{"compound": "potassium tantalate/silver tantalate heterojunction, pseudomorphic on GdScO3(001)", "method": "an ML model of a dielectric-dependent hybrid + spin-orbit coupling", "remark": "this method failed a lab check", "Ev(KTaO3) - Ev(AgTaO3) [eV]": -0.68}
{"compound": "silver tantalate/LaAlxIn1−xO3 (x = 0.25) heterojunction, pseudomorphic on PbSnO3(001)", "method": "an ML model of a dielectric-dependent hybrid + spin-orbit coupling", "remark": "this method failed a lab check", "Ev(AgTaO3) - Ev(LaAl0.25In0.75O3) [eV]": 0.51}
{"compound": "LaxBi1−xScO3 (x = 0.5)/SrZrxSn1−xO3 (x = 0.25) heterojunction, pseudomorphic on SrTiO3(001)", "method": "an ML model of a dielectric-dependent hybrid + spin-orbit coupling", "remark": "this method failed a lab check", "Ev(La0.5Bi0.5ScO3) - Ev(SrZr0.25Sn0.75O3) [eV]": 1.63}
{"compound": "BiGaO3/lead zirconate heterojunction, pseudomorphic on KTaO3(001)", "method": "an ML model of a dielectric-dependent hybrid + spin-orbit coupling", "remark": "this method failed a lab check", "Ev(BiGaO3) - Ev(PbZrO3) [eV]": 0.02}
{"compound": "BaHfxTi1−xO3 (x = 0.25)/KTaxNb1−xO3 (x = 0.25) heterojunction, pseudomorphic on Y0.5Bi0.5Al0.5Lu0.5O3(001)", "method": "an ML model of a dielectric-dependent hybrid + spin-orbit coupling", "remark": "this method failed a lab check", "Ev(BaHf0.25Ti0.75O3) - Ev(KTa0.25Nb0.75O3) [eV]": 0.04}
{"compound": "BaxSr1−xZrO3 (x = 0.5)/Ba0.5Sr0.5Zr0.5Sn0.5O3 heterojunction, pseudomorphic on Ba0.5Pb0.5HfO3(001)", "method": "an ML model of a dielectric-dependent hybrid + spin-orbit coupling", "remark": "this method failed a lab check", "Ev(Ba0.5Sr0.5ZrO3) - Ev(Ba0.5Sr0.5Zr0.5Sn0.5O3) [eV]": 0.13}
{"compound": "BaxPb1−xHfO3 (x = 0.5)/potassium tantalate heterojunction, pseudomorphic on Ca0.5Pb0.5HfO3(001)", "method": "an ML model of a dielectric-dependent hybrid + spin-orbit coupling", "remark": "this method failed a lab check", "Ev(Ba0.5Pb0.5HfO3) - Ev(KTaO3) [eV]": 0.59}
{"compound": "β-Al0.25In0.25Ga1.5O3/β-Al1.5Ga0.5O3 on β-Al1.25Ga0.75O3(001)", "method": "an ML model of a dielectric-dependent hybrid + spin-orbit coupling", "remark": "this method failed a lab check", "Ev(β-Al0.25In0.25Ga1.5O3) - Ev(β-Al1.5Ga0.5O3) [eV]": 0.37}
{"compound": "La0.5Bi0.5Al0.25Sc0.75O3/strontium titanate heterojunction, pseudomorphic on CaTiO3(001)", "method": "an ML model of a dielectric-dependent hybrid + spin-orbit coupling", "remark": "this method failed a lab check", "Ev(La0.5Bi0.5Al0.25Sc0.75O3) - Ev(SrTiO3) [eV]": 0.88}
{"compound": "PbZrxTi1−xO3 (x = 0.25)/lead titanate heterojunction, pseudomorphic on NdGaO3(001)", "method": "an ML model of a dielectric-dependent hybrid + spin-orbit coupling", "remark": "this method failed a lab check", "Ev(PbZr0.25Ti0.75O3) - Ev(PbTiO3) [eV]": -0.07}
{"compound": "β-(AlxGa1−x)2O3 (x = 0.75)/β-Al0.75In0.5Ga0.75O3 heterojunction, pseudomorphic on β-Ga2O3(−201)", "method": "an ML model of a dielectric-dependent hybrid + spin-orbit coupling", "remark": "this method failed a lab check", "Ev(β-Al1.5Ga0.5O3) - Ev(β-Al0.75In0.5Ga0.75O3) [eV]": -0.66}
{"compound": "Ba0.5Ca0.5Zr0.75Sn0.25O3/barium titanate heterojunction, pseudomorphic on NdScO3(001)", "method": "an ML model of a dielectric-dependent hybrid + spin-orbit coupling", "remark": "this method failed a lab check", "Ev(Ba0.5Ca0.5Zr0.75Sn0.25O3) - Ev(BaTiO3) [eV]": -0.95}
{"compound": "β-(AlxGa1−x)2O3 (x = 0.375)/β-(InxGa1−x)2O3 (x = 0.125) heterojunction, pseudomorphic on β-Al0.5Ga1.5O3(001)", "method": "an ML model of a dielectric-dependent hybrid + spin-orbit coupling", "remark": "this method failed a lab check", "Ev(β-Al0.75Ga1.25O3) - Ev(β-In0.25Ga1.75O3) [eV]": -0.10}
{"compound": "SrZrxSn1−xO3 (x = 0.75)/barium stannate heterojunction, pseudomorphic on SrZr0.75Sn0.25O3(001)", "method": "an ML model of a dielectric-dependent hybrid + spin-orbit coupling", "remark": "this method failed a lab check", "Ev(SrZr0.75Sn0.25O3) - Ev(BaSnO3) [eV]": -0.03}
{"compound": "potassium niobate/strontium zirconate heterojunction, pseudomorphic on La0.5Bi0.5AlO3(001)", "method": "an ML model of a dielectric-dependent hybrid + spin-orbit coupling", "remark": "this method failed a lab check", "Ev(KNbO3) - Ev(SrZrO3) [eV]": 0.26}
{"compound": "sodium tantalate/strontium titanate heterojunction, pseudomorphic on SrTiO3(001)", "method": "an ML model of a dielectric-dependent hybrid + spin-orbit coupling", "remark": "this method failed a lab check", "Ev(NaTaO3) - Ev(SrTiO3) [eV]": -0.59}
{"compound": "CaSnxTi1−xO3 (x = 0.75)/NaTaxSb1−xO3 (x = 0.5) heterojunction, pseudomorphic on LaGa0.75Sc0.25O3(001)", "method": "an ML model of a dielectric-dependent hybrid + spin-orbit coupling", "remark": "this method failed a lab check", "Ev(CaSn0.75Ti0.25O3) - Ev(NaTa0.5Sb0.5O3) [eV]": 0.13}
{"compound": "β-Al0.25In0.25Ga1.5O3/β-(LuxGa1−x)2O3 (x = 0.75) heterojunction, pseudomorphic on β-Al0.5In0.5GaO3(010)", "method": "an ML model of a dielectric-dependent hybrid + spin-orbit coupling", "remark": "this method failed a lab check", "Ev(β-Al0.25In0.25Ga1.5O3) - Ev(β-Lu1.5Ga0.5O3) [eV]": -0.44}
{"compound": "YxBi1−xScO3 (x = 0.5)/SrZrxSn1−xO3 (x = 0.75) heterojunction, pseudomorphic on BiScO3(001)", "method": "an ML model of a dielectric-dependent hybrid + spin-orbit coupling", "remark": "this method failed a lab check", "Ev(Y0.5Bi0.5ScO3) - Ev(SrZr0.75Sn0.25O3) [eV]": 1.43}
{"compound": "β-(AlxGa1−x)2O3 (x = 0.375)/β-Al1.25In0.25Ga0.5O3 heterojunction, pseudomorphic on β-Al0.75In0.5Ga0.75O3(−201)", "method": "an ML model of a dielectric-dependent hybrid + spin-orbit coupling", "remark": "this method failed a lab check", "Ev(β-Al0.75Ga1.25O3) - Ev(β-Al1.25In0.25Ga0.5O3) [eV]": 0.09}
{"compound": "LaAlxSc1−xO3 (x = 0.5)/BaxSr1−xHfO3 (x = 0.5) heterojunction, pseudomorphic on La0.5Y0.5Sc0.5Lu0.5O3(001)", "method": "an ML model of a dielectric-dependent hybrid + spin-orbit coupling", "remark": "this method failed a lab check", "Ev(LaAl0.5Sc0.5O3) - Ev(Ba0.5Sr0.5HfO3) [eV]": 0.52}
{"compound": "sodium antimonate/calcium titanate heterojunction, pseudomorphic on YGa0.25Lu0.75O3(001)", "method": "an ML model of a dielectric-dependent hybrid + spin-orbit coupling", "remark": "this method failed a lab check", "Ev(NaSbO3) - Ev(CaTiO3) [eV]": -0.75}
{"compound": "LaAlxSc1−xO3 (x = 0.75)/lanthanum aluminate heterojunction, pseudomorphic on SrSnO3(001)", "method": "an ML model of a dielectric-dependent hybrid + spin-orbit coupling", "remark": "this method failed a lab check", "Ev(LaAl0.75Sc0.25O3) - Ev(LaAlO3) [eV]": -0.08}
{"compound": "CaxPb1−xHfO3 (x = 0.5)/SrZrxHf1−xO3 (x = 0.75) heterojunction, pseudomorphic on LaInO3(001)", "method": "an ML model of a dielectric-dependent hybrid + spin-orbit coupling", "remark": "this method failed a lab check", "Ev(Ca0.5Pb0.5HfO3) - Ev(SrZr0.75Hf0.25O3) [eV]": 1.38}